crystal & symmetry & system & theory & remark & result \\
\hline
argyrodite-type Ag₇S₆Ta & Pc & hafnium incorporated on the tantalum sublattice & ML-hybrid DFT (HSE06) & further charges may be stable & charge-state transition level (−1/0) referenced to the VBM 0.0 eV \\
(0001)-oriented Pb₃Te₄Zr₂ surface & P-3m1 & - & ML-vdW-DF3-opt2 & - & γ_surf 0.2 J m-2 \\
monolayer BiOCl on Zr(0001) & - & - & ML-r2SCAN+rVV10 & - & rigid work of separation 4.9 J m-2 \\
Hf₃Ni₂Y₂ & R3m & - & ML-DFT (r2SCAN) & - & plasma frequency ωp 2.0 eV \\